Predictions of a model fitted to DFT (not first-principles results)

formula, theory, remark, result
P-3c1 Mg4Nb2O9(0001) on P-4m2 HgCdTe2(001) [zincblende (100)], ML-r2SCAN+rVV10 with HSE06 band edges, -, valence-band edge of Mg4Nb2O9 above that of HgCdTe2 -1.97 eV
NaCl(110) (Fm-3m)/Bi2Te2Se(0001) (R-3m) interface, ML-r2SCAN+rVV10 with HSE06 band edges, -, valence-band edge of NaCl above that of Bi2Te2Se -2.31 eV
LiCl(100) (Fm-3m)/Si3N4(10-10) (P31c) interface, ML-r2SCAN+rVV10 with HSE06 band edges, -, valence-band edge of LiCl above that of Si3N4 -1.46 eV
LaAsTe(001) (Pnma)/LiCl(100) (Fm-3m) interface, ML-r2SCAN+rVV10 with HSE06 band edges, -, valence-band edge of LaAsTe above that of LiCl 4.21 eV
"LaLuO3(100) (Pnma)/MgTiO3(0001) (R-3) interface, coincidence cell 2", ML-r2SCAN+rVV10 with HSE06 band edges, -, valence-band edge of LaLuO3 above that of MgTiO3 1.08 eV
"BaF2(111) (Fm-3m)/Si(111) (Fd-3m) interface, coincidence cell 2", ML-r2SCAN+rVV10 with HSE06 band edges, -, valence-band edge of BaF2 above that of Si -5.60 eV
"P4/nmm LaCuOSe(102) on R-3m NaTmS2(10-14), fit 3", ML-r2SCAN+rVV10 with HSE06 band edges, 4f levels left out, valence-band edge of LaCuOSe above that of NaTmS2 1.29 eV
CaO(100) (Fm-3m)/ZnV2O6(10-1) (C2/m) interface, ML-r2SCAN+rVV10 with HSE06 band edges, -, valence-band edge of CaO above that of ZnV2O6 1.76 eV
ZnS(100) (F-43m)/Rb2P3(011) (Fmmm) interface, ML-r2SCAN+rVV10 with HSE06 band edges, -, valence-band edge of ZnS above that of Rb2P3 -1.55 eV
Fm-3m HfO2(110) on P63/mmc MoSe2(0001), ML-r2SCAN+rVV10 with HSE06 band edges, -, valence-band edge of HfO2 above that of MoSe2 -1.12 eV
F-43m NbRuSb(110) on I-42d CuInTe2(001), ML-r2SCAN+rVV10 with HSE06 band edges, -, valence-band edge of NbRuSb above that of CuInTe2 -0.21 eV
Fm-3m SrTe(100) on C2/m As2Te3(001), ML-r2SCAN+rVV10 with HSE06 band edges, -, valence-band edge of SrTe above that of As2Te3 -0.11 eV
MoS2(0001) (R3m)/Bi2S3(0001) (R-3m) interface, ML-r2SCAN+rVV10 with HSE06 band edges, -, valence-band edge of MoS2 above that of Bi2S3 0.61 eV
Cmce BaSiN2(010) on Fm-3m Na2O(110), ML-r2SCAN+rVV10 with HSE06 band edges, -, valence-band edge of BaSiN2 above that of Na2O 1.79 eV
P-6m2 GaSe(0001) on I-42d CuGaSe2(110), ML-r2SCAN+rVV10 with HSE06 band edges, -, valence-band edge of GaSe above that of CuGaSe2 0.11 eV
NaYS2(10-14) (R-3m)/MgGeP2(100) (I-42d) interface, ML-r2SCAN+rVV10 with HSE06 band edges, -, valence-band edge of NaYS2 above that of MgGeP2 -1.42 eV
Fm-3m MgO(100) on P21/c Pb2O3(10-1), ML-r2SCAN+rVV10 with HSE06 band edges, -, valence-band edge of MgO above that of Pb2O3 -0.09 eV
"Pm-3m Ca3PN(100) on I4/mmm Na2HgO2(001), fit 2", ML-r2SCAN+rVV10 with HSE06 band edges, -, valence-band edge of Ca3PN above that of Na2HgO2 2.46 eV
NaCl(110) (Fm-3m)/Sr4P2O(101) (I4/mmm) interface, ML-r2SCAN+rVV10 with HSE06 band edges, -, valence-band edge of NaCl above that of Sr4P2O -4.21 eV
CsICl2(11-20) (R-3m)/Si(100) (Fd-3m) interface, ML-r2SCAN+rVV10 with HSE06 band edges, -, valence-band edge of CsICl2 above that of Si -0.97 eV
Na4OI2(001) (I4/mmm)/Rb2SnCl6(111) (Fm-3m) interface, ML-r2SCAN+rVV10 with HSE06 band edges, -, valence-band edge of Na4OI2 above that of Rb2SnCl6 2.52 eV
Ca4Al6O13(100) (I-43m)/InGaP2(001) (P-4m2) [zincblende (100)] interface, ML-r2SCAN+rVV10 with HSE06 band edges, -, valence-band edge of Ca4Al6O13 above that of InGaP2 -2.96 eV
LiO(0001) (P6_3/mmc)/LiAlGe(100) (F-43m) interface, ML-r2SCAN+rVV10 with HSE06 band edges, -, valence-band edge of LiO above that of LiAlGe -1.82 eV
BaSrTi2O6(100) (I4mm) [perovskite (110)]/GaAs(110) (F-43m) interface, ML-r2SCAN+rVV10 with HSE06 band edges, -, valence-band edge of BaSrTi2O6 above that of GaAs -3.41 eV
MgTe(10-10) (P6_3mc)/ScPtSb(110) (F-43m) interface, ML-r2SCAN+rVV10 with HSE06 band edges, -, valence-band edge of MgTe above that of ScPtSb -1.94 eV
Pbcn Rh2O3(100) on F-43m GaP(100), ML-r2SCAN+rVV10 with HSE06 band edges, -, valence-band edge of Rh2O3 above that of GaP -0.58 eV
"AgScO2(01-12) (R-3m)/PbZrO3(001) (Pbam) interface, coincidence cell 2", ML-r2SCAN+rVV10 with HSE06 band edges, -, valence-band edge of AgScO2 above that of PbZrO3 0.16 eV
KLaTe2(10-14) (R-3m)/ThOSe(001) (P4/nmm) interface, ML-r2SCAN+rVV10 with HSE06 band edges, -, valence-band edge of KLaTe2 above that of ThOSe 0.82 eV
Na2S(111) (Fm-3m)/B6O(01-12) (R-3m) interface, ML-r2SCAN+rVV10 with HSE06 band edges, -, valence-band edge of Na2S above that of B6O -1.40 eV
Fm-3m KCl(100) on P-3m1 BaMg2Sb2(0001), ML-r2SCAN+rVV10 with HSE06 band edges, -, valence-band edge of KCl above that of BaMg2Sb2 -4.57 eV
Fm-3m RbI(100) on Fd-3m C(110), ML-r2SCAN+rVV10 with HSE06 band edges, -, valence-band edge of RbI above that of C 0.48 eV
BaS(100) (Fm-3m)/YN(100) (Fm-3m) interface, ML-r2SCAN+rVV10 with HSE06 band edges, -, valence-band edge of BaS above that of YN -1.38 eV